Machine-learning estimates, not calculations

| Compound | Case | Functional | Reaction energy gain for B_Hf(-1) + Fe_Hf(-1) → B_Hf–Fe_Hf(-2) [eV] |
|---|---|---|---|
| monoclinic HfO2 | B substituting for Hf in the first coordination shell of Fe at a site normally held by Hf | estimated HSE06 | 0.06 |